FGa₂GeInO₁₂Sr₂Ti₂ in P2₁/m by ML-DFT (r2SCAN) → E_f -2.74 eV per atom
AsKSe₃Tl in Pmmn, neutral arsenic monovacancy, As-rich growth conditions by ML-r2SCAN+rVV10 → formation energy E_f 1.50 eV
Cl in Al at 600 K by ML-DFT (r2SCAN) → grain boundary segregation free energy -1.41 eV
Al₂As₂Sr in P6₃/mmc by ML-r2SCAN+rVV10 → isotopically pure average lattice thermal conductivity at room temperature (r2SCAN, BTE) 12.4 W m⁻¹ K⁻¹
Li6Ni3PO5F7 in Cmmm by ML-r2SCAN+rVV10 → E_f -2.51 eV per atom
CoFe₅GaGe in P4/mmm, interstitial cobalt (Coᵢ) diffusion, path: the easiest by ML-r2SCAN on a learned potential's paths → migration barrier 0.43 eV
Te in the Ta matrix (T = 800 K) by ML-DFT (r2SCAN) → grain boundary segregation free energy -0.93 eV
a-Mg-Si-Al-O (cation ratio Mg:Si:Al = 58:31:11) by ML-DFT (r2SCAN) (remark: a learned potential made the glass) → energy of formation per atom -2.94 eV per atom
Mo₅Nb₂ in R3̄m by ML-DFT (r2SCAN) → resistivity ρ at 300 K 5.3 micro-ohm cm
Al₅Mo₃Si₁₄Ti₃Y₂Zr in P4/mbm by ML-DFT (r2SCAN) → ω_p 2.32 eV
Ca4AsNTe in Cmcm by ML-r2SCAN+rVV10 → modulus of elasticity in shear 39.1 GPa
film of Nb(110) on ThH2-structured Pt₂Si(112) by ML-r2SCAN+rVV10 (remark: this method failed a lab check) → interfacial cleavage energy 4.20 J/m2